Q: What does ML-r2SCAN meta-GGA give for La2Pt3In (P6_3/mmc)?
A: The lowest bare plasma energy over all polarisations is 2.73 eV.

Task: estimate the ML-r2SCAN meta-GGA result for Ti4C3 (R3m).
Answer: small-sphere absorption in water over the 700–1350 nm range 5.54 μm²/μm³

Q: What does ML-r2SCAN+U shifted to the HSE06 gap give for SmIn2O5 (Pbam)?
A: The long-wavelength refractive index is 2.06.

Q: What does ML-r2SCAN meta-GGA give for Hf4Pd (Immm)?
A: The reflectivity at 633 nm is 59.3 %.

Q: What does ML-r2SCAN meta-GGA give for Ho2Al3Ge4 (Cmce)?
A: The imaginary part of the interband dielectric function at 5 eV is 8.08.

Q: What does ML-r2SCAN meta-GGA give for Y2PdPt3Al4 (P-4m2)?
A: The universal anisotropy index A^U is 2.9.

Q: What does ML-r2SCAN+U give for CrV2WO6 (R3)?
A: The first moment of the normalized phonon density of states is 377 cm^-1.

Q: What does ML-r2SCAN+rVV10 give for Li3Pd4Sb (I4/mmm)?
A: The average volume per atom is 14.2 Å3/atom.